Please note that all values here are machine-learned estimates of the indicated method's results, not actual calculations or measurements. Some random noise has been added.

For the S2V cluster in diamond cubic silicon with a single Ti interstitial attached (remark: all defects neutral), the estimated HSE06 interstitial-to-cluster binding energy is 1.9 eV.
The estimated HSE06 functional places the complex binding energy for neutral pair from neutral constituents (positive means attraction) for a defect pair of a substitutional Si impurity at the As site and a substitutional Si impurity at the As site in zinc-blende gallium arsenide (F-43m) at -0.2 eV.
The short answer is that the estimated HSE06 binding energy (positive if they attract) (between neutral defects) for a nearest-neighbor Co_B–Sb_N pair in hexagonal BN is 3.5 eV.
For a single Zr interstitial at the Si(001) face beneath a layer of amorphous Al<sub>0.6</sub>Nd<sub>0.4</sub>O<sub>1.5</sub> (remark: an idealized interface; a learned potential made the glass), estimated r²SCAN gives the interface segregation energy (lowest-energy interface site minus semiconductor bulk site) as -0.8 eV.
The estimated HSE06 binding energy of the complex for neutral pair from neutral constituents (> 0 is attractive) for interstitial Au next to interstitial Nb in zinc-blende SiGe (F-43m, an ordered alloy) is 0.9 eV.
What does estimated r²SCAN give for the work of separation (relaxed, with the impurity staying on whichever surface gives the lower energy) of a layer of Bi(0001) on a substrate of anti-rutile-structured Ti<sub>2</sub>N(101) with 9.7 B atoms per square nanometre sandwiched between them (remark: not checked against measurements)? 0.70 J m⁻².
The estimated HSE06 value of the neutral binding energy (referenced to the two isolated neutral defects, positive if pairing is favoured) for substitutional vanadium on the W site in the first coordination shell of Ti substituting for W in 1L WS<sub>2</sub> is 1.0 eV.
